According to ML-r2SCAN meta-GGA, amorphous Y62B30W8 oxide (remark: a learned potential made the glass) has a total dielectric constant (electronic + ionic) of 14.5.
At the ML-r2SCAN meta-GGA level, amorphous Ga$_{55}$S$_{45}$ (remark: a learned potential made the glass) shows a total dielectric constant (electronic + ionic) of 14.2.
At the ML-r2SCAN meta-GGA level, amorphous Si$_{23}$Te$_{58}$Zn$_{19}$ (remark: a learned potential made the glass) shows a total dielectric constant (electronic + ionic) of 12.7.
According to ML-r2SCAN meta-GGA, amorphous Ge23Se72Te5 (remark: a learned potential made the glass) has a total dielectric constant (electronic + ionic) of 8.5.